{"compound": "ZrSiTe/single-layer ZrSe2 contact", "method": "ML-r²SCAN+rVV10", "rigid work of separation [J/m²]": 0.27}
{"compound": "monolayer SnSe on graphite", "method": "ML-r²SCAN+rVV10", "rigid work of separation [J/m²]": 0.35}
{"compound": "Sb(0001)/single-layer ZrSe2 contact", "method": "ML-r²SCAN+rVV10", "rigid work of separation [J/m²]": 0.27}
{"compound": "Co(10-10)/single-layer BiOCl contact", "method": "ML-r²SCAN+rVV10", "rigid work of separation [J/m²]": 0.54}
{"compound": "IrO2(110)/single-layer WSi2N4 contact", "method": "ML-r²SCAN+rVV10", "rigid work of separation [J/m²]": 0.55}
{"compound": "monolayer SnSe2 on Al(100)", "method": "ML-r²SCAN+rVV10", "rigid work of separation [J/m²]": 5.86}
{"compound": "HfTe2/single-layer SnSe2 contact", "method": "ML-r²SCAN+rVV10", "rigid work of separation [J/m²]": 0.22}
{"compound": "Ru(0001)/single-layer HfS2 contact", "method": "ML-r²SCAN+rVV10", "rigid work of separation [J/m²]": 1.62}
{"compound": "Ru(11-20)/single-layer α-In2Se3 (tetrahedral In down) contact", "method": "ML-r²SCAN+rVV10", "rigid work of separation [J/m²]": 4.91}
{"compound": "VS2/single-layer HfSe2 contact", "method": "ML-r²SCAN+rVV10", "rigid work of separation [J/m²]": 0.27}
{"compound": "ZrSiSe/single-layer SnSe2 contact", "method": "ML-r²SCAN+rVV10", "rigid work of separation [J/m²]": 0.25}
{"compound": "VTe2/single-layer MoSe2 contact", "method": "ML-r²SCAN+rVV10", "rigid work of separation [J/m²]": 0.30}
{"compound": "monolayer MoSSe (Se side down) on TiN(110)", "method": "ML-r²SCAN+rVV10", "rigid work of separation [J/m²]": 1.11}
{"compound": "Al(111)/single-layer PdSe2 contact", "method": "ML-r²SCAN+rVV10", "rigid work of separation [J/m²]": 2.28}
{"compound": "monolayer BiOCl on Au(100)", "method": "ML-r²SCAN+rVV10", "rigid work of separation [J/m²]": 0.40}
{"compound": "monolayer TiS3 on Pb(100)", "method": "ML-r²SCAN+rVV10", "rigid work of separation [J/m²]": 0.43}